According to ML-r2SCAN+rVV10 with HSE06 band edges, hexagonal Ta3AlC2 (0001) deposited on tetragonal BaTiO3 (110) (remark: this method failed a lab check) has an n-type SBH of 0.01 eV. According to ML-r2SCAN+rVV10 with HSE06 band edges, P63/mmc La(0001) on P4/nmm BaHBr(001) (remark: this method failed a lab check) has an n-type SBH of 0.57 eV. According to ML-r2SCAN+rVV10 with HSE06 band edges, tetragonal MnAl (001) deposited on wolframite-type ZnMoO4 (010) (remark: this method failed a lab check) has an n-type SBH of 0.13 eV. According to ML-r2SCAN+rVV10 with HSE06 band edges, face-centered cubic Ag (110) deposited on cubic LiCl (100) (remark: this method failed a lab check) has an n-type SBH of 3.53 eV. According to ML-r2SCAN+rVV10 with HSE06 band edges, Pm-3m FeNi3(111) on R-3m Bi2Te2Se(0001) (remark: this method failed a lab check) has an n-type SBH of -0.81 eV. At the ML-r2SCAN+rVV10 with HSE06 band edges level, hexagonal Ti (0001) deposited on tetragonal WO3 (001) (remark: this method failed a lab check) shows an n-type SBH of -1.02 eV. At the ML-r2SCAN+rVV10 with HSE06 band edges level, Fm-3m ScB12(111) on P-3m1 Sm2O2S(0001) (remark: this method failed a lab check; 4f levels left out) shows an n-type SBH of 1.21 eV. According to ML-r2SCAN+rVV10 with HSE06 band edges, hexagonal Ru (0001) deposited on orthorhombic Ag3PS4 (110) (remark: this method failed a lab check) has an n-type SBH of 1.12 eV. At the ML-r2SCAN+rVV10 with HSE06 band edges level, cubic Fe (110) deposited on orthorhombic Gd3NbO7 (010) (remark: this method failed a lab check; 4f levels left out) shows an n-type SBH of 1.48 eV. At the ML-r2SCAN+rVV10 with HSE06 band edges level, cubic TiN (100) deposited on scheelite-type CaWO4 (001) (remark: this method failed a lab check) shows an n-type SBH of 0.47 eV. According to ML-r2SCAN+rVV10 with HSE06 band edges, hexagonal Zn (10-10) deposited on cubic GaN (110) (remark: this method failed a lab check) has an n-type SBH of 0.89 eV. At the ML-r2SCAN+rVV10 with HSE06 band edges level, α-Al (100) deposited on orthorhombic MgB7 (010), coincidence cell 4 (remark: this method failed a lab check) shows an n-type SBH of 0.92 eV. According to ML-r2SCAN+rVV10 with HSE06 band edges, tetragonal Co2B (101) deposited on orthorhombic CaH2 (001), coincidence cell 3 (remark: this method failed a lab check) has an n-type SBH of 1.26 eV. According to ML-r2SCAN+rVV10 with HSE06 band edges, D03 Fe3Si (111) deposited on trigonal CaZn2P2 (10-11) (remark: this method failed a lab check) has an n-type SBH of 0.68 eV. At the ML-r2SCAN+rVV10 with HSE06 band edges level, tetragonal V3B2 (100) deposited on tetragonal CdSnAs2 (100) (remark: this method failed a lab check) shows an n-type SBH of -0.21 eV. According to ML-r2SCAN+rVV10 with HSE06 band edges, hexagonal Hf2S (0001) deposited on tetragonal Bi2OS2 (001) (remark: this method failed a lab check) has an n-type SBH of -0.40 eV. According to ML-r2SCAN+rVV10 with HSE06 band edges, orthorhombic Ir3Si4 (100) deposited on cubic MgSe (100), coincidence cell 2 (remark: this method failed a lab check) has an n-type SBH of 0.74 eV. At the ML-r2SCAN+rVV10 with HSE06 band edges level, hexagonal BaAg5 (0001) deposited on cubic KCl (100) (remark: this method failed a lab check) shows an n-type SBH of 2.04 eV. At the ML-r2SCAN+rVV10 with HSE06 band edges level, H-phase Ti2AlN (0001) deposited on hexagonal MoS2 (0001) (remark: this method failed a lab check) shows an n-type SBH of 0.65 eV. According to ML-r2SCAN+rVV10 with HSE06 band edges, body-centered cubic Mo (111) deposited on low-BaSi2O5 (100), coincidence cell 2 (remark: this method failed a lab check) has an n-type SBH of 1.43 eV. According to ML-r2SCAN+rVV10 with HSE06 band edges, orthorhombic Nb2B3 (010) deposited on orthorhombic SrSnO3 (010) (remark: this method failed a lab check) has an n-type SBH of 0.14 eV. According to ML-r2SCAN+rVV10 with HSE06 band edges, cubic RuAl (110) deposited on rhombohedral KNdS2 (10-14) (remark: this method failed a lab check; 4f levels left out) has an n-type SBH of 0.74 eV. According to ML-r2SCAN+rVV10 with HSE06 band edges, Fm-3m Ag(111) on P2/c YSbO4(010) (remark: this method failed a lab check) has an n-type SBH of 0.65 eV. According to ML-r2SCAN+rVV10 with HSE06 band edges, I4/mmm In(110) on I-42d CuGaTe2(110) (remark: this method failed a lab check) has an n-type SBH of 0.83 eV.